Compound	Space group	Theory	Result
F₆LiNb	R3̄, rhombohedral	ML-r²SCAN	electronic permittivity by r2SCAN 2.20
Bi2OF4	R-3m	ML-r²SCAN	electronic permittivity 3.91
AgGaOS	Cc	ML-r²SCAN	electronic permittivity by r2SCAN 5.49
Cr₂S₄Sr	Pmmn, orthorhombic	ML-r2SCAN and HSE06	electronic permittivity 6.27
In₂STe	P3m1, trigonal	ML-r2SCAN and r2SCAN+rVV10	electronic permittivity 7.61
F₂Zn	P2₁/c, monoclinic	ML-PBEsol+U	electronic permittivity 2.52
Ba₆N₆OW₂	R3̄, rhombohedral	ML-HSE	electronic permittivity 6.06
AgBi₅Nb₄O₁₈	Cm, monoclinic	ML-r²SCAN	electronic permittivity 5.71
GeO₈Sn₆	I4̄, tetragonal	ML-r²SCAN	electronic permittivity by r2SCAN 5.27
F₁₈Fr₄Ga₃Rb₃Tl₂	R3̄m, rhombohedral	ML-r²SCAN	electronic permittivity by r2SCAN 2.44
Mg2YCr3S8	P-1	ML-r2SCAN and HSE06	electronic permittivity 6.18
BaCd(CO3)F2	Pbcm	ML-r2SCAN and HSE06	electronic permittivity 2.68
Cl₉CrRb₃V₂	P1̄, triclinic	ML-r2SCAN+U+rVV10 and HSE06	electronic permittivity 3.07
Al₄B₄IInO₁₈Sr	P2₁/c, monoclinic	ML-HSE	electronic permittivity 3.03
trirutile O₆Ta₂V	-	ML-r2SCAN+U and HSE06	electronic permittivity 5.75
MoO₃Tl	P1̄, triclinic	ML-HSE06, on the structure from r2SCAN+U	electronic permittivity 5.58
O₅ScSr₂Y	Cmc2₁, orthorhombic	ML-r²SCAN	electronic permittivity 3.80
Cl₁₇Li₁₃	C2, monoclinic	ML-r²SCAN	electronic permittivity 3.04
B₆Li₃Nb₂O₁₈Ta	P1̄, triclinic	ML-r²SCAN	electronic permittivity by r2SCAN 3.62
In₂Mn₆O₉	P3̄1m, trigonal	ML-r²SCAN	electronic permittivity by r2SCAN 4.79
AgNaSe₄Y₂	Pmc2₁, orthorhombic	ML-r²SCAN	electronic permittivity by r2SCAN 6.44
Ge₂NiO₅	P6₃/mmc, hexagonal	ML-PBEsol+U	electronic permittivity 3.93
SrF2	R-3	ML-r²SCAN	electronic permittivity by r2SCAN 2.17
Bi₂Sn₂Te₅	P3̄m1, trigonal	ML-r2SCAN and r2SCAN+rVV10	electronic permittivity 31.7
BaY2Te4	Pnma	ML-r²SCAN	electronic permittivity by r2SCAN 7.43
KCuFe2O4	P-6m2	ML-HSE	electronic permittivity 5.05
S₄SiZn₂	I4̄2m, tetragonal	ML-HSE	electronic permittivity 4.88
AmLaO₄	C2/c, monoclinic	ML-r²SCAN	electronic permittivity 5.86
B₄O₂₈Si₅SnSr₈Zn₂	P2, monoclinic	ML-r²SCAN	electronic permittivity 2.99
BO₅PbV	P3₁21, trigonal	ML-r2SCANh	electronic permittivity 4.11
Bi₃F₁₀Rb	Fm3̄m, cubic	ML-HSE	electronic permittivity 2.87
FeTaO4	Cmmm	ML-r2SCAN+U and HSE06	electronic permittivity 5.31